Estimated by a model fitted to DFT

* baddeleyite-type hafnia, N_i-V_Hf pair: surrogate HSE binding energy E_b (positive if bound) for Fermi level at the host's own trapped hole's level 2.82 eV
* monoclinic zirconium dioxide (P2_1/c), Te_O-Sn_Zr pair: estimated HSE binding energy E_b (positive if bound) for Sn_Zr[0] + Te_O[0] -> (Sn_Zr–Te_O)[0] 0.75 eV
* bixbyite scandia, H_i-C_O pair: ML-estimated HSE binding energy E_b (positive if bound) for Fermi energy at the conduction band edge -0.39 eV
* α-quartz silica (P3_221), V_Si-O_Si pair: estimated HSE (remark: shallow levels aren't counted) (-2/-3) charge transition level above the VBM 5.42 eV
* rutile SnO2 (P42/mnm), In on Sn's site next to P on Sn's site: estimated HSE (remark: shallow levels aren't counted) (+1/0) charge transition level above the VBM 0.48 eV
* θ-aluminum oxide, Fe_i-Cl_i pair: ML-HSE (remark: shallow levels aren't counted) (+3/+2) charge transition level above the VBM 1.2 eV
* bixbyite yttria, B_i diffusion, 1+ charge state: estimated HSE migration barrier 1.59 eV
* cubic BAs (F-43m), Ga on B's site next to Sr on B's site: surrogate HSE binding energy E_b (positive if bound) for Ga_B[0] + Sr_B[-1] -> (Ga_B–Sr_B)[-1] -0.08 eV
* fluorite CeO2, manganese incorporated on the cerium sublattice complexed with a vacancy on the oxygen sublattice: ML-estimated HSE (remark: shallow levels aren't counted) (+3/+2) charge transition level above the VBM 0.93 eV
* wurtzite gallium nitride, V_Ga-Hf_Ga pair: ML-estimated HSE (remark: shallow levels aren't counted) (0/-1) charge transition level above the VBM 1.38 eV
* zinc-blende gallium arsenide (F-43m), V_As-Ge_Ga pair: surrogate HSE binding energy E_b (positive if bound) for Ge_Ga[+1] + V_As[+1] -> (Ge_Ga–V_As)[+2] 0.23 eV
* h-BN (P63/mmc), Li on B's site next to Li on B's site: ML-HSE binding energy E_b (positive if bound) for Li_B[-1] + Li_B[0] -> (Li_B–Li_B)[-1] 2.38 eV
* ordered zinc-blende InGaAs2, Li_i diffusion, 1+ charge state: ML-estimated r²SCAN migration barrier 0.48 eV
* molybdenite (molybdenum disulphide) (P6_3/mmc), Na_i-Mg_Mo pair: ML-HSE (remark: shallow levels aren't counted) (-1/-2) charge transition level above the VBM 0.67 eV
* diamond (carbon), N_i-Bi_C pair: ML-predicted HSE binding energy E_b (positive if bound) for Fermi energy at the conduction band edge 0.44 eV
* diamond cubic silicon, complex formed by vanadium in an interstitial position and manganese in an interstitial position: surrogate HSE (remark: shallow levels aren't counted) (+2/+1) charge transition level below the CBM 0.65 eV
* HfZrO4 (HZO) (Pc), Sr_Zr-Ag_Zr pair, ordered alloy phase: ML-predicted HSE (remark: shallow levels aren't counted) (-3/-4) charge transition level above the VBM 2.11 eV
* zinc-blende SiGe (F-43m), Cu_i-P_Ge pair, ordered alloy phase: estimated HSE (remark: shallow levels aren't counted) (+2/0) charge transition level above the VBM 0.5 eV
* rock-salt titanium nitride, vacancy-assisted diffusion of substitutional silicon on nitrogen sites: ML-r²SCAN migration barrier 4.03 eV
* Cu2O (Pn-3m), Zn on Cu's site next to interstitial Cr: ML-estimated HSE (remark: shallow levels aren't counted) (+2/+1) charge transition level above the VBM 0.65 eV
* InGaZnO4 (IGZO) (P2/m), V_Ga-Br_O pair, ordered alloy phase: ML-HSE (remark: shallow levels aren't counted) (+1/0) charge transition level above the VBM 1.4 eV
* zinc-blende ZnS, vacancy-assisted diffusion of substitutional tungsten on zinc sites, 2- charge state: ML-estimated r²SCAN migration barrier 1.7 eV
* monoclinic gallium(III) oxide, Cu_i-Al_Ga pair: ML-HSE binding energy E_b (positive if bound) for neutral defects 0.04 eV
* 4H-SiC (P63mc), Cr on C's site next to F on C's site: estimated HSE (remark: shallow levels aren't counted) (0/-1) charge transition level below the CBM 0.43 eV
* ZnTe (F-43m), Sn migration by the interstitial mechanism, zinc-blende, charge +4: surrogate r²SCAN migration barrier 1.49 eV
* hexagonal lanthana, vacancy-assisted diffusion of substitutional selenium on oxygen sites, neutral charge state: ML-predicted r²SCAN migration barrier 2.9 eV
* wurtzite ZnO (P63mc), In on Zn's site next to interstitial Cr: surrogate HSE binding energy E_b (positive if bound) for Fermi energy at the conduction band edge 0.13 eV
* 2H-aluminum nitride, Ni_i-Ca_Al pair: ML-HSE binding energy E_b (positive if bound) for Ca_Al[0] + Ni_i[+2] -> (Ca_Al–Ni_i)[+2] 0.77 eV
* anatase (titanium dioxide), Zr_Ti-Be_Ti pair: ML-predicted HSE binding energy E_b (positive if bound) for Be_Ti[-2] + Zr_Ti[0] -> (Be_Ti–Zr_Ti)[-2] 0.06 eV
* zinc-blende InP (F-43m), interstitial Cr next to interstitial K: ML-HSE binding energy E_b (positive if bound) for Cr_i[0] + K_i[+1] -> (Cr_i–K_i)[+1] 0.22 eV
* rutile germania (P4_2/mnm), V_O-Zn_Ge pair: ML-predicted HSE (remark: shallow levels aren't counted) (+2/+1) charge transition level above the VBM 0.18 eV
* beta-silicon nitride (P6_3/m), Zr_Si-Al_Si pair: ML-predicted HSE binding energy E_b (positive if bound) for neutral defects 0.07 eV